Neural-network predictions.

Q: What does ML-DFT (r2SCAN) give for Ca<sub>2</sub>Ti<sub>3</sub>Sn<sub>2</sub>Pt<sub>4</sub> in C2/m, no. 12?
A: The electron-phonon resistivity at 300 K is 105 micro-ohm cm.

Task: estimate the ML-r2SCAN+U result for UV<sub>7</sub>ReBi<sub>7</sub>O<sub>27</sub> in P-1, no. 2 (for T = 300 K).
Answer: isotopically pure lattice thermal conductivity 2.10 W/m-K

Q: What does ML-DFT (r2SCAN) give for Al6Cu6NiPt in I4/mmm?
A: The elastic shear modulus is 56 GPa.

Task: estimate the ML-DFT (r2SCAN) result for Ti<sub>3</sub>CSb in Imma, no. 74.
Answer: enthalpy of formation -0.72 eV per atom

Q: What does ML-r2SCAN with HSE06's shift give for amorphous Ge34Se31S35 (remark: a learned potential made the glass; this method failed a lab check)?
A: The estimated band gap energy by the Tauc method is 1.78 eV.

Q: What does ML-r2SCAN+rVV10 give for a Rh(001) coating on TaN(001) (rock salt structure) (remark: this method failed a lab check)?
A: The W<sub>sep</sub> is 4.44 J m⁻².

Q: What does ML-DFT (r2SCAN) give for AuSi(100) in P2<sub>1</sub>3, no. 198?
A: The surface energy per unit area is 0.52 J m⁻².

Task: estimate the ML-r2SCAN+rVV10 result for SrS<sub>2</sub> (strontium disulfide) in I4/mcm, no. 140 (for T = 300 K).
Answer: isotopically pure lattice thermal conductivity 5.0 W/m-K

Task: estimate the ML-HSE06 with spin–orbit coupling result for the Zn<sub>0.3125</sub>Mg<sub>0.6875</sub>S<sub>0.9375</sub>Te<sub>0.0625</sub>/In<sub>x</sub>Ga<sub>1−x</sub>P (x = 0.5) interface, strained to GaAs (001) (remark: this method failed a lab check).
Answer: ΔE<sub>c</sub> (In<sub>0.5</sub>Ga<sub>0.5</sub>P relative to Zn<sub>0.3125</sub>Mg<sub>0.6875</sub>S<sub>0.9375</sub>Te<sub>0.0625</sub>) -0.28 eV

Task: estimate the ML-DFT (r2SCAN) result for crystalline MoMg/a-Al<sub>2</sub>O<sub>3</sub> (remark: a learned potential made the glass).
Answer: rigid work of separation 2.34 J m⁻²

Task: estimate the ML-DFT (r2SCAN) result for Rb2La2CeO6 in C2.
Answer: ion-clamped dielectric constant 3.65

Q: What does ML-HSE06 with spin–orbit coupling give for the InAs<sub>1−x</sub>Sb<sub>x</sub> (x = 0.125)/In<sub>0.125</sub>Al<sub>0.1875</sub>Ga<sub>0.6875</sub>As<sub>0.8125</sub>P<sub>0.1875</sub> interface, strained to GaAs (110) (remark: this method failed a lab check)?
A: The ΔE<sub>v</sub> (InAs<sub>0.875</sub>Sb<sub>0.125</sub> relative to In<sub>0.125</sub>Al<sub>0.1875</sub>Ga<sub>0.6875</sub>As<sub>0.8125</sub>P<sub>0.1875</sub>) is 0.77 eV.

Q: What does ML-DFT (r2SCAN) give for La<sub>2</sub>Sc<sub>4</sub>Al<sub>2</sub>Ga<sub>5</sub>Au<sub>2</sub> in P4/nmm, no. 129?
A: The bulk modulus K is 83 GPa.

Task: estimate the ML-DFT (r2SCAN) result for Al–Ge–Si glass (38 at.% Al, 19 at.% Ge and 43 at.% Si) (remark: a learned potential made the glass).
Answer: static k value 15.7

Task: estimate the ML-DFT (r2SCAN) result for the (331) surface of La6Tl2C in Fm-3m.
Answer: workfunction 2.81 eV

Q: What does ML-r2SCAN with hybrid band edges give for amorphous Ta0.9In0.1O2.4 on GaN (remark: a learned potential made the glass; this method failed a lab check)?
A: The ΔE<sub>c</sub> (barrier for electrons) is 1.12 eV.

Q: What does ML-DFT (r2SCAN) give for Y2TiZnAs2O2 in P-4m2?
A: The plasma energy is 2.25 eV.

Q: What does ML-DFT (r2SCAN) give for lanthanum tantalum hafnium aluminum oxide glass (Ta/(La+Ta+Hf+Al) = 0.27, Hf/(La+Ta+Hf+Al) = 0.13, Al/(La+Ta+Hf+Al) = 0.06) (remark: a learned potential made the glass)?
A: The static k value is 21.8.

Q: What does ML-r2SCAN+rVV10 with HSE06 band edges give for Fe at the Bi position (FeBi) in BiSb<sub>3</sub>Te<sub>6</sub> in R-3m, no. 166 (remark: further charges may be stable)?
A: The (-/0) acceptor level above the valence band is 0.15 eV.

Task: estimate the ML-DFT (r2SCAN) result for the (20-23) surface of Hf2AlC in P63/mmc.
Answer: E<sub>ads</sub>(H) from r2SCAN -1.29 eV

Q: What does ML-r2SCAN+rVV10 give for a Tl(0001) coating on CaWO<sub>4</sub>(001) (scheelite structure) (remark: this method failed a lab check)?
A: The W<sub>sep</sub> is 0.33 J m⁻².

Task: estimate the ML-r2SCAN+rVV10 result for NaMgP in P6<sub>3</sub>mc, no. 186 (for T = 300 K).
Answer: isotopically pure lattice thermal conductivity 4.1 W/m-K

Q: What does ML-r2SCAN+rVV10 with HSE06 band edges give for LiBr(110) (Fm-3m)/GdTaO<sub>4</sub>(001) (P2/c) (remark: 4f levels left out)?
A: The ΔE<sub>v</sub> (LiBr relative to GdTaO<sub>4</sub>) is 1.21 eV.

Q: What does ML-r2SCAN with hybrid band edges give for the interface between a-B<sub>0.7</sub>Ga<sub>0.3</sub>O<sub>1.5</sub> and GaN (remark: a learned potential made the glass; this method failed a lab check)?
A: The ΔE<sub>c</sub> (barrier for electrons) is 2.97 eV.